Formula  Symmetry  Method  Spin-orbit-corrected formation energy per atom [eV atom⁻¹]
MnPd8Rh2  C2/m  ML-r²SCAN  -0.10